Compound, Theory, Shortest distance across [Å]
hexagonal CdSe(11-20) grown on monoclinic HfS3(001), ML-r2SCAN+rVV10, 3.47